Machine-learning estimates.

With ML-r2SCAN+rVV10 with HSE06 band edges, we obtain for a F dopant on a Se site (FSe) in monoclinic indium(II) selenide (C2/m, No. 12) (growth conditions giving the lowest defect formation energy) (remark: further charges may be stable) an E_form (EF at midgap) of 0.76 eV.

Calculations on monoclinic LuMgScHfO₆ (P2₁, No. 4) with ML-DFT-r2SCAN yield a heat of formation of -3.64 eV per atom.

With ML-DFT-r2SCAN, we obtain for Ta₈₆P₁₄ glass (remark: a learned potential made the glass; the modulus is about 15% above a fully relaxed glass's) a modulus of elasticity of 171 GPa.

Calculations on tetragonal Ba₃CuAu₂S₃F₃ (I4̄, No. 82) with ML-DFT-r2SCAN yield a clamped-ion permittivity ε∞ computed with the r2SCAN functional of 5.73.

Calculations on amorphous CaO/Ta₂O₅-doped SiO₂ (16.2 mol% CaO and 1.5 mol% Ta₂O₅) with ML-r2SCAN+rVV10 (remark: a learned potential made the glass) yield a mass density ρm of 2.57 g/cm3.

With ML-r2SCAN on a learned potential's paths, we obtain for Sr diffusing interstitially in tetragonal strontium titanium oxide (P4mm, No. 99) (ion charge: 2, path: the easiest) a diffusion energy barrier of 0.84 eV.

With ML-r2SCAN+rVV10, we obtain for the tetragonal barium titanium oxide(210) surface (P4mm, No. 99) an ionization energy of 5.55 eV.

Calculations on the a-SiO₂–Nb₃Co interface with ML-DFT-r2SCAN (remark: a learned potential made the glass) yield an unrelaxed work of separation of 2.06 J/m2.

With ML-DFT-r2SCAN, we obtain for the rhombohedral Ra₃AgRu₄O₁₄(101̄4) surface (R3̄m, No. 166) a surface energy γ of 0.78 J/m2.

Calculations on the interface between PdCu₃ and Cd₂SeTe(001) with ML-r2SCAN with HSE06 band edges (remark: this method failed a lab check) yield a barrier height ΦBn of 0.07 eV.

Calculations on orthorhombic NiTiTe (Pca2₁, No. 29) with ML-DFT-HSE06 yield a predicted energy band gap of 0.00 eV.

With ML-RPBE, we obtain for the orthorhombic Ni₂Pd₆Te(103) surface (Immm, No. 71) a RPBE adsorption energy of H of -0.33 eV.

Calculations on AgScSe₂(101̄0) [P3̄m1] deposited on Cu₂GeS₃(010) [Cmc2₁] with ML-r2SCAN+rVV10 (remark: this method failed a lab check) yield a work of interfacial separation of 0.73 J/m2.

With ML-HSE06 with spin-orbit coupling where it matters, averaged at 300 K, over all directions, we obtain for monoclinic RaAgAuTeS₄ (P2, No. 3) (carriers: holes) a direction-averaged hole mass from HSE06 of 0.66 m0.

Calculations on the orthorhombic Y₂Rh₇P₄(210) surface (Pmn2₁, No. 31) with an ML model of the study of adsorption in HSE06+D4 (starting from r2SCAN+rVV10's structures) yield a S adsorption energy (HSE06+D4) of -2.18 eV.

With ML-DFT-PBEsol, we obtain for Ti2VO5 (C2/c) a predicted energy band gap of 0.00 eV.

With ML-r2SCAN+rVV10 with HSE06 band edges, we obtain for S on Mo's site in WMoS4 (P-3m1) (in the growth that favours it most) (remark: further charges may be stable) an E_form (EF at midgap) of 3.55 eV.

Calculations on C11H11N3O7 (P-1) with ML-r2SCAN+rVV10 yield an incompressibility of 17.3 GPa.

With ML-r2SCAN+U, we obtain for trigonal Rb₃Ce(PO₄)₂ (P3̄m1, No. 164) a heat of formation of -2.86 eV per atom.

With ML-DFT-r2SCAN, we obtain for the a-HfO₂–TiSi interface, interfacial oxygen 7 nm⁻² (remark: a learned potential made the glass) an unrelaxed work of separation of 3.37 J/m2.

Calculations on Ir3SnBi2 (Cmcm) with ML-r2SCAN+rVV10 yield a heat of formation of -0.02 eV per atom.

With ML-DFT-r2SCAN, we obtain for the interface between Pd₂Si and InGaP₂(001) an interfacial energy of 0.91 J/m2.

With ML-DFT-r2SCAN, we obtain for a neutral Ga vacancy in GdGaO3 (P63cm) (Ga-rich) a defect formation energy of 8.65 eV.

Calculations on amorphous Si₇₃N₂₀O₇ (2.295 g/cc) with ML-r2SCAN+rVV10 (remark: a learned potential made the glass) yield a formation energy of -0.43 eV per atom.

Calculations on crystalline Zr3TiN4 on amorphous Al2O3 with ML-DFT-r2SCAN (remark: a learned potential made the glass; this method failed a lab check) yield an effective work function (EWF) of 3.13 eV.

With ML-DFT-HSE06, we obtain for BaNa2TiSeS3 (P1) an optical permittivity ε_opt of 4.44.

With ML-DFT-r2SCAN, we obtain for tetragonal TiNi₅Ga₂ (I4/mmm, No. 139) an incompressibility of 193 GPa.

With ML-r2SCAN, quasi-harmonic to first order, we obtain for orthorhombic Ca₂SrSi₄ (Immm, No. 71) a mean linear thermal expansion coefficient at 300 K from r2SCAN of 14.2 10⁻⁶/K.

Calculations on a N dopant on a Te site (NTe) in orthorhombic KNaTe (Pnma, No. 62) with ML-DFT-HSE06 (remark: further charges may be stable) yield a trap level Et − Ev (+/0) of 0.94 eV.

With ML-DFT-r2SCAN, we obtain for trigonal TaW₂Ga₄N₉ (P3m1, No. 156) a shear modulus of elasticity of 91 GPa.

Calculations on HgIrF6 (P-1) (at 300 K) with ML-DFT-r2SCAN yield an isotopically pure lattice thermal conductivity of 1.57 W m⁻¹ K⁻¹.

With ML-DFT-r2SCAN, we obtain for tetragonal Hf₃Cu₄Bi₂Sb₂ (I4̄2m, No. 121) a static dielectric constant of 22.3.